Surrogate-model predictions for known or invented materials (not calculations):

* monoclinic KCrUO6(NO3) [P2_1/c, No. 14]: ML-r²SCAN electron effective mass 21.2 electron masses
* trigonal BaVAsO6 [P312, No. 149], (11-20) face, from the bulk band edges: ML-r²SCAN ionization energy 7.22 eV
* amorphous Mg52Si48 oxynitride with 38% N: ML-r2SCAN with HSE06's shift (remark: a learned potential made the glass; this method failed a lab check) estimated Tauc gap 4.72 eV
* crystalline Ni3Os on amorphous Al2O3 with 4.5 O/nm² between them: ML-r²SCAN (remark: a learned potential made the glass; this method failed a lab check) effective work function 5.60 eV